Approximate values from a learned model (not simulated directly).

[ML-r2SCAN] Sn₃Mg₆Ca₂ in P6̄2m (remark: probably metallic, and in good metals electrons carry most of the heat): lower limit of lattice thermal conductivity = 0.623 W/mK
[ML-r2SCAN] Ga₄Sc₅B in P4/mmm (remark: probably metallic, and in good metals electrons carry most of the heat): lower limit of lattice thermal conductivity = 0.95 W/mK
[ML-r2SCAN+rVV10] LuCsS₂ in R3̄m: lower limit of lattice thermal conductivity = 0.534 W/mK
[ML-r2SCAN] Nb₆BeB₁₈C₂ in P6/mmm (remark: probably metallic, and in good metals electrons carry most of the heat): lower limit of lattice thermal conductivity = 2.87 W/mK
[ML-r2SCAN+rVV10] Ga₂₇Cs₈As₁₉ in R3: lower limit of lattice thermal conductivity = 0.602 W/mK
[ML-r2SCAN] MgGaNi₂ in Fm3̄m (remark: probably metallic, and in good metals electrons carry most of the heat): lower limit of lattice thermal conductivity = 1.07 W/mK
[ML-r2SCAN] PdNdKO₃ in C2/m: lower limit of lattice thermal conductivity = 0.94 W/mK
[ML-r2SCAN] Ga₂Y₁₁Ge₈ in I4/mmm (remark: probably metallic, and in good metals electrons carry most of the heat): lower limit of lattice thermal conductivity = 0.723 W/mK
[ML-r2SCAN+rVV10] Fe₂YO₅ in Cmc2₁: lower limit of lattice thermal conductivity = 1.47 W/mK
[ML-r2SCAN] B3Te4 in R-3: lower limit of lattice thermal conductivity = 0.370 W/mK
[ML-r2SCAN] Pd₉La₃P₂ in P3̄m1 (remark: probably metallic, and in good metals electrons carry most of the heat): lower limit of lattice thermal conductivity = 0.620 W/mK
[ML-r2SCAN] potassium beryllium phosphate in Pna2₁: lower limit of lattice thermal conductivity = 1.49 W/mK
[ML-r2SCAN] In₃La in Pm3̄m (remark: probably metallic, and in good metals electrons carry most of the heat): lower limit of lattice thermal conductivity = 0.472 W/mK
[ML-r2SCAN] ZrGeSi in Pnma (remark: probably metallic, and in good metals electrons carry most of the heat): lower limit of lattice thermal conductivity = 1.14 W/mK
[ML-r2SCAN] ZrMgAg in C2 (remark: probably metallic, and in good metals electrons carry most of the heat): lower limit of lattice thermal conductivity = 0.670 W/mK
[ML-r2SCAN] Te3TaPt8 in R3m (remark: probably metallic, and in good metals electrons carry most of the heat): lower limit of lattice thermal conductivity = 0.500 W/mK